Estimates from a network trained on simulations for materials that may not exist (not calculations)

Sr3PdOs3 [C2/m] by ML-r2SCAN => universal elastic anisotropy index 0.93
Hf4AsSi7 [P-1, #2] by ML-r2SCAN => universal elastic anisotropy index 0.249
Ba3Ti3O8 [P-1] by ML-r2SCAN+U => universal elastic anisotropy index 0.168
FeAgSb4 [P2/m, #10] by ML-r2SCAN => universal elastic anisotropy index 2.19
HgGeSe [Imm2] by ML-r2SCAN+rVV10 => universal elastic anisotropy index 6.2
La8VSe3S4 [Ibca, #73] by ML-r2SCAN+rVV10 => universal elastic anisotropy index 1.37
CaAuIn4 [Cmcm, #63] by ML-r2SCAN => universal elastic anisotropy index 0.56
Sr6SeS5 [C2/m, #12] by ML-r2SCAN+rVV10 => universal elastic anisotropy index 0.54
Ce2Rh2Sn [C2/c, #15] by ML-r2SCAN => universal elastic anisotropy index 0.44
CaAu2MgAl2 [P-3m1] by ML-r2SCAN => universal elastic anisotropy index 0.74
NaTl2PuF6 [C2/m, #12] by ML-r2SCAN => universal elastic anisotropy index 1.01
CaFeCuF8 [P-1, #2] by ML-r2SCAN+U+rVV10 => universal elastic anisotropy index 5.4
BaHgSiS4 [Ama2] by ML-r2SCAN+rVV10 => universal elastic anisotropy index 0.56
Ca2Sn9O13 [P-3m1, #164] by ML-r2SCAN => universal elastic anisotropy index 2.9
Sr7CaAl4Ga4 [P4mm] by ML-r2SCAN => universal elastic anisotropy index 0.31
Mg3FeGa5 [P-62m, #189] by ML-r2SCAN => universal elastic anisotropy index 0.37
CaCu2Mg2 [C2/m] by ML-r2SCAN => universal elastic anisotropy index 1.27
CrTi3Te8 [C2/m, #12] by ML-r2SCAN => universal elastic anisotropy index 1.87
CoMo3S4 [P-1, #2] by ML-r2SCAN => universal elastic anisotropy index 1.42
TiAu4Li2Ge [P4/mmm] by ML-r2SCAN => universal elastic anisotropy index 4.3
Pd5Zn [C2, #5] by ML-r2SCAN => universal elastic anisotropy index 1.28
BaIn3Pt [I4mm, #107] by ML-r2SCAN+rVV10 => universal elastic anisotropy index 0.245
CaNb2Sn2 [I4/mmm] by ML-r2SCAN => universal elastic anisotropy index 3.0
Co(ClO3)2 [Pnna, #52] by ML-r2SCAN => universal elastic anisotropy index 0.82